Estimates, from a fitted model

# ML-estimated band gap [electron-volts]; ML-estimated volume per atom [Å³ per atom]
Li2WSeS6, 1.98, 21.3
Tb0.4Nd0.6MnO3, 1.23, 11.86
P6222 SiS1.92Te0.08, 3.33, 25.0
PtSbSCl2, 1.55, 23.7
Te0.9V0.1O2, 2.58, 14.46
AgSmGeS4, 2.55, 22.3
O6PtZn4, 2.43, 10.93
Li2MgGe, 0.88, 16.82
In0.53Ga0.37Al0.096Fe0.004As, 0.93, 25.3
Ba0.05Sr0.95O, 5.49, 17.33
P63mc Al0.47In0.53P, 2.31, 22.9
Ti0.7Ag0.3TlSe2, 0.64, 25.3
K2EuAsWO8, 2.94, 16.27
Cd0.05In0.95Te0.04As0.96, 0.55, 28.1
Zn4Si3I2N6, 3.80, 15.24
LiTa0.2Nb0.8O3, 3.87, 10.60